# ML estimates for real and hypothetical materials

ML-r2SCAN run on Gd3In5O12 (R-3), at 300 K finished: phonon thermal conductivity κph in grains of size 100 nm = 3.33 W/m-K